Estimates for ideal, clean interfaces

compound	method	remark	W_sep [J m⁻²]
tetragonal Hf₂Si(211)/rhombohedral InSe(0001)	ML-estimated r²SCAN+rVV10	this method failed a lab check: work of separation	1.29
monoclinic Ni₃Sn₄(20-1)/orthorhombic Ag₂BaSnSe₄(010)	ML-estimated r²SCAN+rVV10	this method failed a lab check: work of separation	0.89
monoclinic LaTaO₄(001)/rhombohedral NaLuS₂(10-14)	ML-estimated r²SCAN+rVV10	-	1.03
hexagonal Sc₂O₂S(0001)/trigonal SrZn₂P₂(0001)	ML-estimated r²SCAN+rVV10	-	0.46